Surrogate-model predictions

Formula; Theory; Remark; Work of separation [J m⁻²]
P63/mmc Nb2AlC(10-10) on P63/mmc NbSe2(0001); ML-estimated r²SCAN+rVV10; -; 1.4
B20 PdGa(100)/SiO2(100) [I-42d] stack; ML-estimated r²SCAN+rVV10; this method failed a lab check: work of separation; 1.59
P63/mmc Mg(10-10) on P63mc BeO(0001)A; ML-estimated r²SCAN+rVV10; this method failed a lab check: work of separation; 1.56
orthorhombic CsO(011)/tetragonal SrMoO4(101) stack; ML-estimated r²SCAN+rVV10; -; 0.49
Ru(0001)/LiYF4(101) interface; ML-estimated r²SCAN+rVV10; this method failed a lab check: a work of adhesion's change between two substrates; 0.59
B2 TiTc(100)/tetragonal BaO2(110) stack; ML-estimated r²SCAN+rVV10; this method failed a lab check: work of separation; 4.96
Cmcm LaRh(010) on Fm-3m Yb(100); ML-estimated r²SCAN+rVV10; -; 1.45
orthorhombic Cu3Sn(001)/orthorhombic Cr3C2(001) stack; ML-estimated r²SCAN+rVV10; -; 3
L10 NbIr(101)/trigonal MgI2(0001) stack; ML-estimated r²SCAN+rVV10; this method failed a lab check: work of separation; 0.39
P4/mmm MnGa(001) on Fm-3m HoS(100); ML-estimated r²SCAN+rVV10; -; 1.97
Fm-3m Co2FeAl(100) on Im-3m Nb(100); ML-estimated r²SCAN+rVV10; -; 4.55
L10 MnPt(001)/orthorhombic SrHfO3(010) stack; ML-estimated r²SCAN+rVV10; this method failed a lab check: work of separation; 1.7
tetragonal Sn(101)/orthorhombic PdSi(011) stack; ML-estimated r²SCAN+rVV10; -; 1.55
tetragonal Cr5B3(101)/hexagonal Nb3S4(10-10) stack; ML-estimated r²SCAN+rVV10; -; 2.72
cubic SrMg(110)/orthorhombic OsP2(001) stack; ML-estimated r²SCAN+rVV10; this method failed a lab check: work of separation; 2.53
orthorhombic Sr2PdO3(001)/orthorhombic BaH2(001) stack; ML-estimated r²SCAN+rVV10; -; 0.78
trigonal SiTe2(01-11)/D022 NbGa3(001) stack; ML-estimated r²SCAN+rVV10; -; 1.62
MoSi2-type TaNi2(001)/orthorhombic antiperovskite Sr3SiO(010) stack; ML-estimated r²SCAN+rVV10; this method failed a lab check: work of separation; 1.67
fcc Pt(110)/tetragonal MnAl(201) stack; ML-estimated r²SCAN+rVV10; -; 5.5
cubic YMg(100)/cubic ScPd3(110) stack; ML-estimated r²SCAN+rVV10; -; 4.13
cubic SnF3(111)/orthorhombic MgB7(001) stack; ML-estimated r²SCAN+rVV10; -; 1.72
R-3 ZnTiO3(10-14) on Pnma Sr3GeO(100); ML-estimated r²SCAN+rVV10; -; 1.39
cubic NbN(100)/cubic NbO(100) stack; ML-estimated r²SCAN+rVV10; -; 4.2
cubic AuZn(110)/orthorhombic Ru4Si3(001) stack; ML-estimated r²SCAN+rVV10; -; 2.87